Estimated by a model fitted to DFT

Within surrogate r2SCAN, Sn on the Cd site paired with a Cd vacancy in the 0 charge state in CdTe (zinc-blende) is found to have a hopping barrier for long-range diffusion of 1.48 eV.

The +1 state of interstitial F in bulk 2H-MoS2 was studied in ML-predicted r2SCAN, where its migration barrier equals 1.27 eV.

Vacancy-assisted Se on O sites (with V_O), q = +2 in α-Al2O3 was studied in estimated r2SCAN, where its kinetic barrier to long-range diffusion equals 3.27 eV.

Within ML-HSE06, substitutional C on the Ga site in the first coordination shell of Li at an interstitial site in wurtzite GaN (remark: shallow levels aren't counted) is found to have a position of the +2/+1 level above the VBM of 2.86 eV.

W substituting for Ga with the O monovacancy as its nearest neighbour in β-Ga2O3 was studied in surrogate HSE06, where its binding energy associated with W_Ga(+1) + v_O(+2) → W_Ga–v_O(+3) equals -0.58 eV.

Hf migration by the interstitial mechanism in ZnS in F-43m (zinc-blende, charge 0) was studied in ML-predicted r2SCAN, where its migration enthalpy equals 1.2 eV.

Within ML-predicted HSE06, an interstitial C atom directly beside the Ag-on-Zr substitution in monoclinic ZrO2 in P21/c is found to have a pair binding energy (Ag_Zr(-3) + C_i(+4) → Ag_Zr–C_i(+1)) of 3.84 eV.

Within ML-HSE06, the 1NN complex of one C atom in place of a host Si atom with the Sn-on-Si substitution in β-Si3N4 in P63/m is found to have a binding energy of the pair in charge state 0 of 0.45 eV.

Within surrogate HSE06, the Hf_In-Re_In complex in zinc-blende InP is found to have a binding energy for E_F pinned at mid-gap of -0.2 eV.

Be on Ge's site next to interstitial F in germanium was studied in ML-estimated HSE06, where its energy gain upon Be_Ge(-2) + F_i(+1) → Be_Ge–F_i(-1) equals 1.25 eV.

Cd migration by the interstitial mechanism in SiC in P63mc (4H, charge +2) was studied in estimated HSE06, where its migration energy equals 1.52 eV.

Ca on In's site next to Hf on In's site in bixbyite In2O3 was studied in estimated HSE06, where its binding energy for all-neutral constituents equals 2.53 eV.

The +4 state of Ta atom at an interstitial site in SnO2 in P42/mnm (rutile) was studied in estimated HSE06, where its diffusion barrier equals 1.37 eV.

Ca in place of one Ga atom paired with a Ga vacancy in zinc-blende GaAs was studied in ML-HSE06, where its binding energy (attraction positive) for Ca_Ga(-1) + v_Ga(0) → Ca_Ga–v_Ga(-1) equals 0.6 eV.

The nearest-neighbour configuration of a vacant W site and one Ga atom in place of a host W atom in 2H-WSe2 in P63/mmc was studied in ML-predicted HSE06, where its binding energy of the complex formed via Ga_W(0) + v_W(0) → Ga_W–v_W(0) equals 1.14 eV.

Zr at a Ga site next to a vacancy on the Ga site in zinc-blende GaP was studied in ML-HSE06, where its Fermi-level-dependent binding energy at mid-gap equals 1.37 eV.